Surrogate-model predictions

We ran ML-r2SCAN+rVV10 on cubic MgPd (100) with a cubic Ba3SnO (100) overlayer and found that its W_sep is 2.11 J m⁻².